Approximate values from a learned model for possibly hypothetical materials (not simulated directly)

In4Pt5Na (space group C2/m) by ML-DFT (PBEsol) -> shear modulus 43 GPa
Cr2ZnF12 (space group P-1) by ML-hybrid DFT (HSE06) -> estimated band gap 2.6 eV